Please note that all values here are machine-learned estimates of the indicated method's results, not actual calculations or measurements. Some random noise has been added.

The ML-predicted r2SCAN+rVV10 work of separation (relaxed separated slabs minus the joined interface, per unit area, with the impurity on its preferred side) for Al3Sc(111) on Ti-ended TiB2(0001) with Cl impurities at 1.4e15 cm⁻² where the two meet (remark: this method has passed no lab check, and failed one on pairs that react) is 0.8 J m⁻².
Within the ML-predicted r2SCAN+rVV10 approximation, the relaxed work of separation (impurity left on the energetically preferred surface) for Li(110) deposited over B at 12.6 atoms per nm² on HfC(110) (remark: this method has passed no lab check, and failed one on pairs that react) takes the value about 2.1 J m⁻².
The short answer is that the ML-predicted r2SCAN+rVV10 work of adhesion (energy per area to part the interface into relaxed surfaces, leaving the impurity where the energy is lower) for YOF(0001) covered first with 6.0e14 N atoms per square centimetre and then with RuAl(110) (remark: this method failed a lab check: a work of adhesion's change between two substrates) is about 0.5 J m⁻².
Our ML-predicted DFT (r2SCAN) estimate of the interfacial work of separation for Fe(110) bonded to TiN(001) with 0.60 ML of N in between (remark: not checked against measurements) is 1.09 J m⁻².
Within ML-predicted r2SCAN+rVV10, the interfacial work of separation for the interface between Cu(001) and Ta3N5(110) containing C at a dose of 4.4e14 cm^-2 (remark: this method failed its lab check) comes to 1.4 J m⁻².
For the separation energy per unit area (after relaxation, impurity kept on the side that minimizes the energy) for an interface holding 3.2 F atoms per square nanometre between Be(0001) and Mo-ended MoB2(0001) (remark: this method has passed no lab check, and failed one on pairs that react), the ML-predicted r2SCAN+rVV10 value is 2.5 J m⁻².
For a system consisting of Ag(111)/LaOBr(001) with Cl at 12.2 atoms per nm² between film and substrate (remark: not checked against measurements), the ML-predicted DFT (r2SCAN) relaxed work of separation is about 0.14 J m⁻².
The ML-predicted r2SCAN+rVV10 number for the relaxed separation energy per unit area of the Au(001)/Nb2C(01-12) interface with B at a coverage of 0.29 ML (remark: this method has passed no lab check, and failed one on pairs that react) is about 3.4 J m⁻².
